Note: every value here is a machine-learned estimate of the named method's result; none was calculated or measured. Some random noise has been added.

The interface segregation energy (lowest-energy interface site minus semiconductor bulk site) obtained with estimated r²SCAN for the Sc_i defect at the plane of contact between Zr₅Te₄ and Si(100) (remark: an idealized interface) is about -2.4 eV.
Based on estimated r²SCAN, the interfacial segregation energy (energy at the preferred interface site, taking the semiconductor interior as zero) for the Pd₂Ge (Fe2P type)/Si(111) heterointerface hosting interstitial Ni (remark: an idealized interface) is estimated at -1.1 eV.
The estimated r²SCAN data give the best-site segregation energy (interface minus semiconductor interior) for a single As atom replacing Si at the boundary between Si(100) and a film of Al₀.₆Nd₀.₄O₁.₅ (remark: an idealized interface; a learned potential made the glass) as -0.59 eV.
The estimated r²SCAN functional places the interfacial segregation energy for the Pt_i defect located at the SiGe(100)/GdSi boundary (remark: an idealized interface) at -3.70 eV.
The estimated r²SCAN prediction for the bulk-to-interface segregation energy of a substitutional C atom at the interface between Hf₂Pd and Si(100) (remark: an idealized interface) is -2.2 eV.
For the dopant segregation energy for an extra W atom between lattice sites located at the Si(110)/NbPt₂ boundary (remark: an idealized interface), the estimated r²SCAN value is about -1.2 eV.
The estimated r²SCAN data give the interfacial segregation energy for an interface between Zr₂Cu (relaxed from COD 1524981) and Si(111) containing B on the Si sublattice (remark: an idealized interface) as -1.85 eV.
The estimated r²SCAN data give the best-site segregation energy (interface minus semiconductor interior) for Al at an interstitial site at the boundary between Ge(111) and a film of ScPd (remark: an idealized interface) as -2.8 eV.
Going by estimated r²SCAN, the interface segregation energy (lowest-energy interface site minus semiconductor bulk site) for Be occupying one Si site at the plane of contact between Hf₀.₇Al₀.₃O₁.₅₉N₀.₁₈ and SiGe(100) (remark: an idealized interface; a learned potential made the glass) should be -1.0 eV.
For C on a host lattice site located at the Si(100)/BaSi boundary (remark: an idealized interface), the segregation energy (best interface site versus semiconductor bulk, negative values favour pile-up) at the estimated r²SCAN level of theory is about -0.2 eV.
Entry for P on the Ge sublattice at the plane of contact between Li and Ge(111) (remark: an idealized interface): estimated r²SCAN segregation energy = -1.4 eV.
Here the segregation energy (dopant energy at the best interface site minus that inside the semiconductor) for S on a host lattice site at the interface of Si(100) with an overlayer of Ge₀.₁Si₀.₉O₂ (remark: an idealized interface; a learned potential made the glass) is given by estimated r²SCAN as about -2.76 eV.
